Estimates for ideal, clean interfaces

surrogate r2SCAN+rVV10 predicts that the CoAl (110)/MoN (10−10) interface (remark: this method has passed no lab check, and failed one on pairs that react) has a work of separation of 3.01 J/m².
surrogate r2SCAN+rVV10 predicts that the Nb (110)/B-terminated YB$_{2}$ (0001) interface (remark: this method has passed no lab check, and failed one on pairs that react) has a work of separation of 6.44 J/m².
surrogate r2SCAN+rVV10 gives the rhombohedral NaHoS$_{2}$ (0001)/orthorhombic La$_{4}$O$_{4}$Se$_{3}$ (100) interface a work of separation of 0.75 J/m².
surrogate r2SCAN+rVV10 predicts that the tetragonal MnAl (001)/orthorhombic Te$_{2}$SO$_{7}$ (010) interface (remark: this method failed a lab check: work of separation) has a work of separation of 1.27 J/m².
surrogate r2SCAN+rVV10 gives the tetragonal InGaP$_{2}$ (100) [zincblende (110)]/orthorhombic CaZrO$_{3}$ (001) interface a work of separation of 1.27 J/m².
surrogate r2SCAN+rVV10 predicts that the fcc Al (100)/orthorhombic In$_{4}$Se$_{3}$ (010) interface (remark: this method failed a lab check: work of separation) has a work of separation of 0.5 J/m².
surrogate r2SCAN+rVV10 gives C2/m Ta2Te3(20-1) on Fm-3m Li2S(111) (remark: this method failed a lab check: work of separation) a work of separation of 0.31 J/m².
surrogate r2SCAN+rVV10 predicts that the TiSi$_{2}$ (111) (Fddd)/fluorite-type NiSi$_{2}$ (111) interface has a work of separation of 1.85 J/m².
surrogate r2SCAN+rVV10 gives the δ-Ni$_{2}$Si (001)/tetragonal TiGa$_{3}$ (112) interface a work of separation of 3.19 J/m².
surrogate r2SCAN+rVV10 predicts that Pmmn Cu3Al(001) on I4/mmm ZrAl3(001) has a work of separation of 2.97 J/m².
surrogate r2SCAN+rVV10 predicts that R-3m B13C2(01-15) on Pm-3m ScAl3(100) has a work of separation of 3.32 J/m².
surrogate r2SCAN+rVV10 gives Pnma PdSi(011) on Fm-3m GeTe(100) (remark: this method failed a lab check: work of separation) a work of separation of 1.14 J/m².
surrogate r2SCAN+rVV10 gives the cubic ZrRh$_{3}$ (111)/hexagonal La (0001) interface a work of separation of 3.66 J/m².
surrogate r2SCAN+rVV10 predicts that the CsCl-type NdZn (100)/tetragonal HfH$_{2}$ (112) interface has a work of separation of 2.25 J/m².
surrogate r2SCAN+rVV10 gives the fcc Al (111)/hexagonal V$_{2}$AlC (0001) interface a work of separation of 4.8 J/m².
surrogate r2SCAN+rVV10 predicts that the orthorhombic K$_{2}$PtS$_{2}$ (011)/tetragonal Th$_{2}$N$_{2}$Te (101) interface has a work of separation of 0.59 J/m².
surrogate r2SCAN+rVV10 gives Pnma SrRuO3(010) on Fm-3m YN(100) (remark: this method failed a lab check: work of separation) a work of separation of 1.8 J/m².
surrogate r2SCAN+rVV10 gives the trigonal Er$_{2}$O$_{2}$Se (01-11)/orthorhombic Ta$_{3}$N$_{5}$ (001) interface a work of separation of 1.34 J/m².
surrogate r2SCAN+rVV10 predicts that I-42d CuGaSe2(103) on F-43m AlAs(110) has a work of separation of 0.87 J/m².
surrogate r2SCAN+rVV10 gives the cubic TiN (100)/β-SiB$_{3}$ (100) interface (remark: this method failed a lab check: work of separation) a work of separation of 2.76 J/m².
surrogate r2SCAN+rVV10 predicts that the hexagonal Ti$_{5}$Si$_{3}$ (0001)/trigonal SrMg$_{2}$Sb$_{2}$ (0001) interface (remark: this method failed a lab check: work of separation) has a work of separation of 1.7 J/m².
surrogate r2SCAN+rVV10 gives R-3 Ba2BiSbO6(11-20) on F-43m HoNiSb(110) a work of separation of 2.05 J/m².
surrogate r2SCAN+rVV10 predicts that the hexagonal Ta$_{4}$AlC$_{3}$ (0001)/bcc W (100) interface has a work of separation of 5.33 J/m².
surrogate r2SCAN+rVV10 gives the orthorhombic ScSi (001)/tetragonal MgF$_{2}$ (100) interface (remark: this method failed a lab check: work of separation) a work of separation of 0.69 J/m².